Estimates for ideal, clean interfaces

P63/mmc RhTe(10-10) on Pm-3n V3Si(110) was studied in estimated r2SCAN+rVV10, where its work per unit area to separate the interface into two free surfaces equals 3.76 J/m2.
trigonal GeO2(10-10) covered by cubic YPd3(111) was studied in estimated r2SCAN+rVV10 (remark: this method failed a lab check: work of separation), where its work per unit area to separate the interface into two free surfaces equals 3.09 J/m2.
Within estimated r2SCAN+rVV10, B1 HoS(100) covered by B2 PrCd(100) is found to have a work per unit area to separate the interface into two free surfaces of 1.68 J/m2.
Within estimated r2SCAN+rVV10, β-BaCu4S3(010) covered by tetragonal BiOBr(001) is found to have a work per unit area to separate the interface into two free surfaces of 0.42 J/m2.
tetragonal NiF2(110) covered by cubic AgBr(100) was studied in estimated r2SCAN+rVV10, where its work per unit area to separate the interface into two free surfaces equals 0.48 J/m2.
Within estimated r2SCAN+rVV10, Pnma Ca3SiO(100) on Pa-3 MgSe2(110) is found to have a work per unit area to separate the interface into two free surfaces of 2.37 J/m2.
Within estimated r2SCAN+rVV10, rhombohedral Y2C(0001) covered by pyrochlore Bi2Ir2O7(111) is found to have a work per unit area to separate the interface into two free surfaces of 5.21 J/m2.
Within estimated r2SCAN+rVV10, P21/c MoO2(010) on P63/mmc Os(10-11) is found to have a work per unit area to separate the interface into two free surfaces of 2.76 J/m2.